# Neural-network predictions for known or invented materials (not first-principles results)

crystal  space group  system  method  remark  result
rutile-type RuO2(110) on top of cubic IrP3(100)  -  -  ML-r2SCAN+rVV10  this method failed a lab check  work of separation 1.9 J/m²
AlSb0.625P0.375/In0.6875Ga0.3125As0.375P0.625 interface (substrate: InP(001))  -  -  ML-HSE06 + SOC  this method failed a lab check  hole barrier from the first layer into the second 0.2 eV
PrInCuHS3  C2/c  -  ML-r2SCAN meta-GGA  -  energy of formation -1.1 eV/atom
amorphous Sb60Ge6Se34  -  -  ML-r2SCAN with HSE06's shift  a learned potential made the glass; this method failed a lab check  predicted Tauc gap 0.4 eV
glassy Si0.82B0.14P0.04O1.95  -  -  ML-r2SCAN+rVV10  a learned potential made the glass  density 2.2 g/cm³
intermetallic Ti3Ru4Zn  P4/mmm, tetragonal  -  ML-r2SCAN meta-GGA  -  bulk modulus 223 GPa
Ti2AlC deposited on AlGaN2(000-1)  -  -  ML-r2SCAN with HSE06 band edges  this method failed a lab check  electron barrier 0.9 eV
glassy S0.83As0.17  -  -  ML-r2SCAN+rVV10  a learned potential made the glass  density 2.4 g/cm³
amorphous Si53Al41Ti6 oxide  -  -  ML-HSE06 hybrid DFT  a learned potential made the glass  predicted gap with tail states 4.6 eV
palmierite-type Ba3V2O8(01-12) on top of hexagonal InGaO3(10-12)  -  -  ML-r2SCAN+rVV10  this method failed a lab check  work of separation 1.3 J/m²
yttrium scandium ruthenium oxide (Y8Sc23RuO48)  P2, monoclinic  (110)-oriented surface, from the bulk band edges  ML-HSE06 hybrid DFT  -  ionization energy 4.9 eV
barium aluminum oxide (BaAl4O7)  Pmn2_1, orthorhombic  -  ML-r2SCAN meta-GGA  without LO-TO splitting  top optical phonon 961 cm-1
Li2Ga2TeSe3  C2, monoclinic  -  ML-r2SCAN meta-GGA  without LO-TO splitting  top optical phonon 340 cm-1
glassy Ti0.34Si0.34Nb0.32O2.16  -  -  ML-r2SCAN+rVV10  a learned potential made the glass  density 3.4 g/cm³
Ac4AsSe3  Pm-3m  As migration by the vacancy mechanism, path: the easiest  ML-r2SCAN on a learned potential's paths  -  migration barrier 2.5 eV
Pb(111) coating on La2O3(0001)  -  -  ML-r2SCAN+rVV10 with HSE06 band edges  -  electron barrier 2.2 eV